At the ML-r²SCAN level, Zr6RuIr in I4/mmm, no. 139 shows a reflectance R(λ_dip) of 51.5 %.